Machine-learning estimates, not calculations

Compound, Symmetry, Case, Method, Remark, Result
wurtzite GaN, P63mc, Ag on Ga's site next to La on Ga's site, estimated HSE06, shallow levels aren't counted, transition level above valence band (0/-1) 0.99 eV
4H-SiC, -, Ag on C's site next to Si on C's site, ML-predicted HSE06, shallow levels aren't counted, ε(-1/-2) referenced to the valence band edge 2.44 eV
wurtzite ZnO, P63mc, Fe at a Zn site paired with a Mn interstitial, estimated HSE06, shallow levels aren't counted, transition level above valence band (+2/+1) 1.4 eV
monoclinic HfO2, -, Zr atom occupying a Hf site beside As substituting for Hf, estimated HSE06, shallow levels aren't counted, -1/-3 thermodynamic level (from VBM) 4.83 eV
rutile GeO2, -, complex of C at an O site and a Cu atom at an interstitial site, estimated HSE06, shallow levels aren't counted, E(+5/+4) − E_VBM 0.82 eV
CuAu-type InGaAs2, -, "V_In vacancy beside substitutional calcium on the indium sublattice, an ordered alloy", ML-HSE06, shallow levels aren't counted, transition level for -1/-2 relative to the VBM 0.43 eV
zinc-blende GaAs, -, complex of boron at a gallium site and a manganese interstitial, ML-HSE06, shallow levels aren't counted, ε(+2/+1) above the valence band maximum 0.32 eV
bulk hexagonal BN, -, complex of Y at a B site and Zn on the B site, ML-predicted HSE06, shallow levels aren't counted, 0/-1 level relative to the VBM 2.31 eV
monoclinic ZrO2, P21/c, nearest-neighbor pair of P replacing a Zr atom and Ga substituting for O, surrogate HSE06, shallow levels aren't counted, E(+6/+4) − E_VBM 1.66 eV
α-Al2O3, -, nearest-neighbor pair of a F interstitial and Ca replacing an Al atom, ML-predicted HSE06, shallow levels aren't counted, ε(-1/-2) above the valence band maximum 2.47 eV
beta-Ga2O3, C2/m, Fe on Ga's site next to interstitial Be, ML-HSE06, shallow levels aren't counted, ε(+2/+1) above the valence band maximum 2.47 eV
MgO, Fm-3m, La on Mg's site next to interstitial K, ML-HSE06, shallow levels aren't counted, location of ε(+2/0) above the valence band edge 6.33 eV
anatase TiO2, I41/amd, Se_O-Y_Ti pair, ML-HSE06, shallow levels aren't counted, ε(+3/+1) referenced to the valence band edge 1.7 eV
"hafnon, HfSiO4", -, In on Si's site next to Sc on Si's site, surrogate HSE06, shallow levels aren't counted, "0/-1 level, VBM-referenced 0.93 eV"
diamond, -, one Cu atom in an interstitial position and an interstitial F atom side by side, ML-predicted HSE06, shallow levels aren't counted, ε(0/-1) above the valence band maximum 4.5 eV
zinc-blende AlAs, F-43m, 1NN complex of Hf substituting for Al with substitutional W on the Al site, ML-predicted HSE06, shallow levels aren't counted, location of ε(+1/0) above the valence band edge 1.53 eV
zinc-blende GaSb, F-43m, interstitial Cu next to interstitial Sb, ML-predicted HSE06, shallow levels aren't counted, ε(+2/+1) above the valence band maximum 0.15 eV
tetragonal SrTiO3, I4/mcm, nearest-neighbor pair of a S atom occupying an O site and Mg at a Ti site, surrogate HSE06, shallow levels aren't counted, transition level for +6/+4 relative to the VBM 0.76 eV
β-Si3N4, -, V_N vacancy paired with a vacancy on the Si site, surrogate HSE06, shallow levels aren't counted, ε(-2/-3) above the valence band maximum 2.74 eV
"Hf0.5Zr0.5O2 in hafnia's polar orthorhombic form, with Hf and Zr in alternate (001) planes", -, substitutional Re on the Hf site and a vacancy on the Hf sublattice on neighbouring sites, ML-predicted HSE06, shallow levels aren't counted, location of ε(+3/+2) above the valence band edge 0.9 eV
2H-WS2, P63/mmc, substitutional cadmium on the tungsten sublattice paired with substitutional tin on the tungsten sublattice, ML-HSE06, shallow levels aren't counted, thermodynamic -2/-3 level above the valence band 1.21 eV
α-CaF2, -, Sc at a Ca site paired with interstitial H, ML-predicted HSE06, shallow levels aren't counted, (+2/0) level measured from the valence band maximum 5.18 eV
InGaZnO4, P2/m, "nearest-neighbor pair of Na replacing a Zn atom and Ga at an In site, an ordered alloy", ML-HSE06, shallow levels aren't counted, energy of the 0/-1 transition above the valence band top 0.59 eV
bixbyite Sc2O3, -, nearest-neighbor pair of substitutional zinc on the scandium sublattice and a molybdenum atom occupying a scandium site, ML-HSE06, shallow levels aren't counted, (-2/-3) level measured from the valence band maximum 5.6 eV